{"formula": "Al0.6875Ga0.3125As/In0.3125Al0.1875Ga0.5As on In0.6875Al0.3125P(001)", "xc": "ML-HSE06+SOC", "remark": "this method failed a lab check", "valence-band offset (Al0.6875Ga0.3125As minus In0.3125Al0.1875Ga0.5As) [eV]": -0.26}
{"formula": "SrDy5Al5Sb2O19", "sg": "P-6m2", "xc": "ML-hybrid DFT (HSE06)", "static ε_r": 17.3}
{"formula": "amorphous (HfO2)0.68(GeO2)0.32", "xc": "ML-r2SCAN with HSE06's shift", "remark": "a learned potential made the glass; this method failed a lab check", "predicted optical gap E_opt from Tauc extrapolation [eV]": 5.24}
{"formula": "Ca2IBr3O12", "sg": "C2/m", "xc": "ML-r2SCAN+rVV10", "m_e* [m0]": 1.53}
{"formula": "aluminum tantalate", "sg": "C2/m", "case": "Co substituting for Ta", "xc": "ML-r2SCAN with HSE06 band edges", "remark": "further charges may be stable", "acceptor ionization energy (0/−) [eV]": 1.69}
{"formula": "monoclinic ZrSe3(001) contacted by D03 LaMg3(110)", "xc": "ML-r2SCAN+rVV10 with HSE06 band edges", "remark": "this method failed a lab check", "Φ_Bn [eV]": 0.04}
{"formula": "Zn4CdS5", "sg": "P3m1", "case": "(11-20) surface", "xc": "ML-r2SCAN+rVV10", "VBM depth below vacuum [eV]": 6.22}
{"formula": "SrTeS2", "sg": "C2/c", "xc": "ML-r2SCAN+rVV10", "formation energy from the elements [eV/atom]": -1.17}